Estimates for ideal, clean interfaces

When NbAs(001)/RbDyO2(0001) is calculated with ML-predicted r2SCAN+rVV10 (remark: this method failed a lab check: work of separation), the work of separation is 0.32 J/m².